## orthorhombic PbRb2Br4 (No. 55)
ML-r²SCAN+rVV10 results
hole density of states mass: 3.26 m_e